Estimates for ideal, clean interfaces

orthorhombic Y₄C₅(010)/rhombohedral YOF(0001) junction by estimated r2SCAN+rVV10 (remark: this method failed a lab check: work of separation) => W_sep 1.16 J m-2
orthorhombic Cu₂SnTe₃(101)/tetragonal Cu₂WS₄(001) junction by estimated r2SCAN+rVV10 (remark: this method failed a lab check: work of separation) => W_sep 0.31 J m-2
tetragonal MoO₂(001)/orthorhombic Sr₂Si(100) junction by estimated r2SCAN+rVV10 (remark: this method failed a lab check: work of separation) => W_sep 1.67 J m-2
Pm-3m Pd3Sn(110) on Pm-3m KMgH3(110) by estimated r2SCAN+rVV10 (remark: this method failed a lab check: work of separation) => W_sep 2.12 J m-2
tetragonal Zr₂Si(001)/cubic Co₂FeAl(110) junction by estimated r2SCAN+rVV10 => W_sep 3.86 J m-2
cubic SrMnO₃(100)/tetragonal Sr₂TiO₄(001) junction by estimated r2SCAN+rVV10 => W_sep 2.99 J m-2
Fm-3m SrCl2(111) on R-3c TeO3(0001) by estimated r2SCAN+rVV10 => W_sep 0.83 J m-2
P42/mnm TaO2(100) on I-4 Ti3Ge(110) by estimated r2SCAN+rVV10 => W_sep 2.2 J m-2